Estimated by a model fitted to DFT

Within estimated r²SCAN+rVV10, Fd-3m YNi2(100) on Pbam Ti9Se2(010) is found to have a W_sep of 2.7 J/m2. Within estimated r²SCAN+rVV10, Im-3m W(111) on Pm-3m ScPt(110) is found to have a W_sep of 3.57 J/m2. Within estimated r²SCAN+rVV10, δ-Ni2Si(001) with a WC-type ZrTe(10-11) overlayer is found to have a W_sep of 3.11 J/m2. Within estimated r²SCAN+rVV10, Fm-3m Al(111) on Fd-3m ScNi2(100) is found to have a W_sep of 3.71 J/m2. hexagonal CdSe(0001)A with an orthorhombic GeS(100) overlayer was studied in estimated r²SCAN+rVV10, where its W_sep equals 0.32 J/m2. Within estimated r²SCAN+rVV10, cubic YSb(100) with a fcc Pd(100) overlayer is found to have a W_sep of 2.91 J/m2. Within estimated r²SCAN+rVV10, cubic YZn(110) with a ZrSi2-type HfGe2(010) overlayer is found to have a W_sep of 2.76 J/m2. Y(0001) on TiN(110) (rock salt structure) was studied in estimated r²SCAN+rVV10 (remark: this method has passed no lab check, and failed one on pairs that react), where its W_sep equals 3.68 J/m2. Within estimated r²SCAN+rVV10, orthorhombic YGe(111) with a NaCl-type ThGe(100) overlayer is found to have a W_sep of 1.55 J/m2. Within estimated r²SCAN+rVV10, orthorhombic KCuO2(010) with a bcc Mo(100) overlayer (remark: this method failed a lab check: work of separation) is found to have a W_sep of 0.31 J/m2. orthorhombic TiGe2(010) with a L12 Ni3Si(111) overlayer was studied in estimated r²SCAN+rVV10, where its W_sep equals 3.25 J/m2. 1T'-MoTe2(001) with a tetragonal TaMoN(001) overlayer was studied in estimated r²SCAN+rVV10, where its W_sep equals 1.09 J/m2.